* La3Zn4Ge4 (space group #12), (111) facet: ML-DFT-r2SCAN adsorption energy of O by r2SCAN -1.62 eV